YB<sub>3</sub>O<sub>6</sub> (P1), interstitial B (B<sub>i</sub>) diffusion, ion charge: 1, path: the easiest by ML-r2SCAN on a learned potential's paths -> activation energy for migration 0.85 eV
Ga<sub>2</sub>SnO<sub>4</sub> (Ama2), Sn vacancy diffusion, ion charge: 1, path: the easiest by ML-r2SCAN on a learned potential's paths -> activation energy for migration 1.40 eV
CaAl<sub>2</sub>Si<sub>2</sub> (P-3m1), interstitial Al (Al<sub>i</sub>) diffusion, path: the easiest by ML-r2SCAN on a learned potential's paths -> activation energy for migration 0.78 eV
Sr2Ca2ZrBi2Te3O6 (R3m), Ca migration by the interstitial mechanism, charge: 2, path: the easiest by ML-HSE06 on a learned potential's paths -> activation energy for migration 0.77 eV
Y<sub>4</sub>HfAl<sub>15</sub> (R-3m), Al vacancy diffusion, path: the easiest by ML-r2SCAN on a learned potential's paths -> activation energy for migration 0.60 eV
CuAlCrO<sub>4</sub> (C2/c), interstitial O (O<sub>i</sub>) diffusion, ion charge: 2, path: the easiest by ML-HSE06 on a learned potential's paths -> activation energy for migration 0.51 eV
Sn<sub>2</sub>VO<sub>6</sub> (Amm2), Sn vacancy diffusion, ion charge: 1, path: the easiest by ML-r2SCAN on a learned potential's paths -> activation energy for migration 2.17 eV
Zn2V2O7 (P-1), Zn migration by the vacancy mechanism, charge: 2, path: the easiest by ML-HSE06 on a learned potential's paths -> activation energy for migration 0.81 eV